Calculated results with some random noise added

Q: What does approximate HSE06 give for the C–Li complex (C_O–Li_Ga) in monoclinic Ga2O3 (remark: C_O–Li_Ga(+4) has rearranged away from the named sites)?
A: The pair binding energy for C_O⁴⁺ + Li_Ga⁰ -> (C_O–Li_Ga)⁴⁺ (positive = bound) is 6.91 eV.

Q: What does approximate HSE06 give for the Mg–N complex (Mg_Al–N_O) in theta-Al2O3?
A: The pair binding energy for Mg_Al⁻ + N_O⁺ -> (Mg_Al–N_O)⁰ (positive = bound) is 0.37 eV.